This document contains no calculations or measurements, only machine-learned estimates of what each named method would give. Some random noise has been added.

Going by ML-predicted HSE06, the binding energy (drop in energy from two distant neutral defects to one neutral pair) for hexagonal La2O3 containing Se substituting for O and substitutional Zn on the La site as nearest neighbours should be about 1.4 eV.
We report the ML-predicted r2SCAN dopant segregation energy (best interface site relative to the semiconductor interior, negative if the interface is preferred) for As occupying one Si site at the interface that Si(001) forms with Hf2Cu (remark: an idealized interface) as -1.23 eV.
This section concerns a single Bi atom replacing Si at an interface site in the amorphous Dy2O3/SiGe(001) stack (remark: an idealized interface; a learned potential made the glass), whose bulk-to-interface transfer energy (dopant energy at the best interface site minus that in the semiconductor) in ML-predicted r2SCAN is about -0.6 eV.
The short answer is that the ML-predicted r2SCAN segregation energy (negative when the best interface site is more stable than a site inside the semiconductor) for an extra Mn atom between lattice sites at the interface that Si(001) forms with Y5Ge3 (Mn5Si3 type) (remark: an idealized interface) is -2.15 eV.
The ML-predicted HSE06 result for the pair binding energy of W at an interstitial site directly beside the Li interstitial in bixbyite Y2O3 (remark: all defects neutral) is about 0.4 eV.
With the ML-predicted HSE06 functional, the binding energy (cost of moving the two defects far apart, all species neutral) for Ga on the W sublattice adjacent to one In atom in place of a host W atom in monolayer WS2 works out to 1.3 eV.
Checked the ML-predicted HSE06 binding energy (drop in energy from two distant neutral defects to one neutral pair) for the Sr-on-In substitution and the V_In defect on neighbouring sites in bixbyite In2O3 and got -0.1 eV.
When the O_N substitutional defect paired with one S atom in place of a host N atom at nearest-neighbour distance in cubic BN is treated with ML-predicted HSE06, the complex binding energy (sum of the two neutral formation energies minus that of the neutral pair) is 2.0 eV.
The ML-predicted HSE06 number for the defect-pair binding energy (all species neutral, positive for attraction) of the Pd_Ge substitutional defect and the W_i defect in adjacent positions in the SiGe lattice is 2.0 eV.
